Estimates, from a fitted model

ML-estimated band gap E_g [eV]:
SmTe$_{6}$Ag$_{9}$: 0.48
tetragonal CdAg$_{2}$GeSe$_{4}$ (I-42m): 1.32
P21/c NdBi0.04Ga0.96Ge2O7: 4.76
CdSe0.7O0.3: 1.53
tin titanium oxide Sn$_{0.04}$Ti$_{0.96}$O$_{2}$: 3.21
CeS0.99O0.01F: 2.08
bismuth sodium chromium oxide Bi$_{0.99}$Na$_{0.01}$CrO$_{3}$: 1.53
sodium cadmium phosphide NaCdP: 1.07